These calculated values have been blurred a little, so none is exact

{"formula": "α-GaN", "case": "nitrogen vacancy", "xc": "approximate HSE06", "remark": "at or just beyond a band edge in HSE06", "transition level above valence band (0/-1) [eV]": 3.4}